ML-r2SCAN, quasi-harmonic to first order predicts that SrMg2Hf2O7 (Pnma) has a mean linear thermal expansion at 300 K by r2SCAN of 8.9 10⁻⁶/K. ML-r2SCAN meta-GGA predicts that CaAs (P-6m2) has a mean linear thermal expansion at 300 K of 14.0 ppm/K. ML-r2SCAN+rVV10, quasi-harmonic to first order predicts that Ba6TaTiAs7 (Cmce) has a mean linear thermal expansion at 300 K by r2SCAN of 12.1 10⁻⁶/K. ML-r2SCAN meta-GGA predicts that V2Si4O13 (P1) has a mean linear thermal expansion at 300 K of 10.4 ppm/K. ML-r2SCAN+rVV10, quasi-harmonic to first order predicts that NaLi9SnPN3 (Pm-3n) has a mean linear thermal expansion at 300 K by r2SCAN of 25.2 10⁻⁶/K. ML-r2SCAN, quasi-harmonic to first order gives K2NaAuF6 (Fm-3m) a mean linear thermal expansion at 300 K by r2SCAN of 29.9 10⁻⁶/K. ML-r2SCAN, quasi-harmonic to first order gives GaHg (P63/mmc) a mean linear thermal expansion at 300 K by r2SCAN of 26.1 10⁻⁶/K. ML-r2SCAN+rVV10, quasi-harmonic to first order predicts that Cu2CdHfTe4 (I-42m) has a mean linear thermal expansion at 300 K by r2SCAN of 7.0 10⁻⁶/K.